ML estimates for possibly hypothetical materials (not simulated directly)

| Compound | Symmetry | Case | Method | Remark | Result |
|---|---|---|---|---|---|
| CsPrCdTe3 | #63 | - | ML-HSE06 | 4f levels left out | predicted electronic band gap 2.1 eV |
| amorphous Hf0.6Ge0.4O2 on InP | - | - | ML-r2SCAN with hybrid band edges | a learned potential made the glass; this method failed a lab check | electron injection barrier 2.3 eV |
| In5O7(OH) | #186 | - | ML-r²SCAN | - | shear modulus of elasticity 54 GPa |
| AuTh3Al8 | #156 | - | ML-r²SCAN | - | formation energy -0.5 eV per atom |
| RuAl (110) contact to 1L-ZrSe2 | - | - | ML-r2SCAN+rVV10 with HSE06 band edges | this method failed a lab check | electron barrier height 0.4 eV |
| InReSe4(001) | #57 | - | ML-r2SCAN+rVV10 | - | surface energy 0.2 J m⁻² |
| NiRh2Sb3 | #71 | - | ML-r2SCAN+rVV10 | - | shear modulus of elasticity 57 GPa |
| Hf4Na2O | C2/m | (112) surface | ML-r²SCAN | - | surface energy 0.9 J m⁻² |
| amorphous Ta57S30Te13 | - | - | ML-r2SCAN+rVV10 | a learned potential made the glass | elastic modulus 100 GPa |
| Ba2Ge3O8 | #12 | - | ML-r²SCAN | - | formation energy -2.2 eV per atom |
| Pd2Co3Ni | R-3m | (0001) surface | ML-r²SCAN | - | WF 4.7 eV |
| La4Au9Ga13 | #90 | - | ML-r²SCAN | - | formation energy -0.6 eV per atom |